{"compound": "amorphous IWO (In:W = 96:4)", "method": "ML-r²SCAN+rVV10", "remark": "a learned potential made the glass", "Young's modulus [GPa]": 106}
{"compound": "amorphous Ni74Ti20Bi6", "method": "ML-r2SCAN meta-GGA", "remark": "a learned potential made the glass; the modulus is about 15% above a fully relaxed glass's", "Young's modulus [GPa]": 112}
{"compound": "amorphous tellurium aluminum oxide (Te0.77Al0.23O1.885)", "method": "ML-r²SCAN+rVV10", "remark": "a learned potential made the glass", "Young's modulus [GPa]": 50.1}
{"compound": "amorphous titanium lanthanum tantalum oxide (Ti0.83La0.16Ta0.01O1.925)", "method": "ML-r²SCAN+rVV10", "remark": "a learned potential made the glass", "Young's modulus [GPa]": 115}
{"compound": "amorphous Sb63Al34Zn3 oxide", "method": "ML-r²SCAN+rVV10", "remark": "a learned potential made the glass", "Young's modulus [GPa]": 106}
{"compound": "amorphous tellurium yttrium oxide (Y/(Te+Y) = 0.3)", "method": "ML-r²SCAN+rVV10", "remark": "a learned potential made the glass", "Young's modulus [GPa]": 50.4}
{"compound": "amorphous Se-Te-Sb-Ge (22 at.% Te, 15 at.% Sb and 11 at.% Ge, balance Se)", "method": "ML-r²SCAN+rVV10", "remark": "a learned potential made the glass", "Young's modulus [GPa]": 17.2}
{"compound": "amorphous zirconium titanium lead oxide (Ti/(Zr+Ti+Pb) = 0.31, Pb/(Zr+Ti+Pb) = 0.28)", "method": "ML-r²SCAN+rVV10", "remark": "a learned potential made the glass", "Young's modulus [GPa]": 81}
{"compound": "amorphous Pb77Si14Al5La4 oxide", "method": "ML-r²SCAN+rVV10", "remark": "a learned potential made the glass", "Young's modulus [GPa]": 35.2}
{"compound": "amorphous Si61Ba26Ti13 oxide", "method": "ML-r²SCAN+rVV10", "remark": "a learned potential made the glass", "Young's modulus [GPa]": 58}
{"compound": "amorphous Se-Sb-Ge (22 at.% Sb and 4 at.% Ge, balance Se)", "method": "ML-r²SCAN+rVV10", "remark": "a learned potential made the glass", "Young's modulus [GPa]": 17.1}
{"compound": "amorphous Si67K33 oxide", "method": "ML-r²SCAN+rVV10", "remark": "a learned potential made the glass", "Young's modulus [GPa]": 39.4}
{"compound": "amorphous B68Si20C12 at 2.139 g/cm³", "method": "ML-r²SCAN+rVV10", "remark": "a learned potential made the glass", "Young's modulus [GPa]": 191}
{"compound": "amorphous Si0.452C0.155N0.393:H (16 at.% H, 2.189 g/cm3)", "method": "ML-r²SCAN+rVV10", "remark": "a learned potential made the glass", "Young's modulus [GPa]": 136}
{"compound": "amorphous Ta75Nb19Al6 oxide", "method": "ML-r²SCAN+rVV10", "remark": "a learned potential made the glass", "Young's modulus [GPa]": 86}
{"compound": "amorphous Sb40Ge33Se27", "method": "ML-r²SCAN+rVV10", "remark": "a learned potential made the glass", "Young's modulus [GPa]": 35.1}
{"compound": "amorphous Zr80La20 oxynitride with 11% N", "method": "ML-r²SCAN+rVV10", "remark": "a learned potential made the glass", "Young's modulus [GPa]": 124}
{"compound": "amorphous Sn65As25Zn10 oxide", "method": "ML-r²SCAN+rVV10", "remark": "a learned potential made the glass", "Young's modulus [GPa]": 105}
{"compound": "amorphous S-Sb-Se (33 at.% Sb and 12 at.% Se, balance S)", "method": "ML-r²SCAN+rVV10", "remark": "a learned potential made the glass", "Young's modulus [GPa]": 20.0}
{"compound": "amorphous Ge16Se34S42Te8", "method": "ML-r²SCAN+rVV10", "remark": "a learned potential made the glass", "Young's modulus [GPa]": 12.7}
{"compound": "amorphous Ta35Sr31Y24Sc10 oxide", "method": "ML-r²SCAN+rVV10", "remark": "a learned potential made the glass", "Young's modulus [GPa]": 85}
{"compound": "amorphous Fe-Co-B-W (27 at.% Co, 12 at.% B and 10 at.% W, balance Fe)", "method": "ML-r2SCAN meta-GGA", "remark": "a learned potential made the glass; the modulus is about 15% above a fully relaxed glass's", "Young's modulus [GPa]": 170}
{"compound": "amorphous tin indium boron oxide (In/(Sn+In+B) = 0.41, B/(Sn+In+B) = 0.13)", "method": "ML-r²SCAN+rVV10", "remark": "a learned potential made the glass", "Young's modulus [GPa]": 113}
{"compound": "amorphous Ni-B-W (31 at.% B and 14 at.% W, balance Ni)", "method": "ML-r2SCAN meta-GGA", "remark": "a learned potential made the glass; the modulus is about 15% above a fully relaxed glass's", "Young's modulus [GPa]": 184}